TaInZn2N4 (space group Pmn2_1), (110) slab by ML-DFT (r2SCAN) => ionization potential 5.6 eV
W14Zn3Ti7TaHf9 (space group Cmmm), (131) slab by ML-DFT (r2SCAN) => work function 4.4 eV
Cs2PtC2 (10-10)/BiNbO4 (010) interface by ML-r²SCAN+rVV10 with HSE06 band edges => valence offset (film less substrate) 2.7 eV
Cd2HgTe3 (space group Cc), absolute temperature 300 K by ML-r²SCAN+rVV10 => isotopically pure lattice thermal conductivity 0.8 W/(m K)